crystal  space group  theory  solar absorptance α_s (opaque) [%]
LaMn2In5  Immm  ML-r²SCAN  37.4
SrPd6Sn4  P-6m2  ML-r²SCAN  39.4
Sc3MgRh4  F-43m  ML-r²SCAN  38.8
UIr2  P63/mmc  ML-r²SCAN  37.8